At the ML-r2SCAN+rVV10 level, the α-Pa (110)/trigonal Rb<sub>2</sub>PtC<sub>2</sub> (11-20) interface shows a minimum distance across the interface d<sub>min</sub> of 2.70 angstrom.